# Values estimated by a neural network for known or invented materials (not first-principles results)

crystal, space group, method, result
orthorhombic Ba3Y2Al2O9, Imm2, ML-DFT (r2SCAN), high-frequency relative permittivity 3.65
triclinic Ba3CaZr6Ti2O20, P1, ML-DFT (r2SCAN), high-frequency relative permittivity 4.52
Li7SbS6, R3, ML-DFT (r2SCAN), r2SCAN-calculated ε_inf 4.21
orthorhombic ErMgCu3SnSe6, Cmmm, ML-hybrid DFT (HSE06), high-frequency relative permittivity 8.9
monoclinic CuBS2, C2/c, ML-r2SCAN and r2SCAN+rVV10, high-frequency relative permittivity 7.25
hexagonal BaY2Sc2Si3O13, P63, ML-DFT (r2SCAN), r2SCAN-calculated ε_inf 3.45
C2H7GdO8S, P-1, ML-r2SCAN+rVV10 and HSE06, high-frequency relative permittivity 2.57
orthorhombic BaCrTeF, Cmme, ML-hybrid DFT (HSE06), high-frequency relative permittivity 6.08
La4Mn5Si4O22, P-1, ML-r2SCAN+U and HSE06, high-frequency relative permittivity 4.02
orthorhombic Bi2MgHfO6, Ibca, "ML-HSE06, on the structure from r2SCAN", high-frequency relative permittivity 4.90
monoclinic Ba4Nb3F20, Cc, ML-hybrid DFT (HSE06), high-frequency relative permittivity 2.46
BaNd2O4, Pnma, ML-DFT (PBEsol), high-frequency relative permittivity 4.63
Ag2InAlO4, C2/m, ML-DFT (r2SCAN), r2SCAN-calculated ε_inf 5.16
tetragonal NaNbO3 (sodium niobium oxide), P4/mbm, ML-DFT (r2SCAN), high-frequency relative permittivity 5.37
tetragonal Zn2SnSiAs4, I-4, ML-r2SCAN and r2SCAN+rVV10, high-frequency relative permittivity 11.9
alpha-strontium diphosphate, -, ML-DFT (r2SCAN), high-frequency relative permittivity 2.59